ML-r2SCAN+rVV10 predicts that Pt(001) in contact with ZnO(10−10) (wurtzite type) (remark: this method failed a lab check) has an ideal work of separation of 1.9 J/m2.